Values estimated by a neural network for known or invented materials

compound, space group, method, result
YPt4Zn, Cmcm, ML-r2SCAN meta-GGA, plasma frequency ωp 3.80 eV
(031) Mg2AuInSe4 surface, "Amm2, #38", an ML model of the study of adsorption in HSE06+D4 (starting from r2SCAN+rVV10's structures), ΔE_ads(CO) at the HSE06-D4 level -0.69 eV